At the ML-r2SCAN+SOC level, Ge$_3$W$_4$Te$_8$I$_6$ (P312) shows a SOC-induced valence-band spin splitting of 85.3 meV.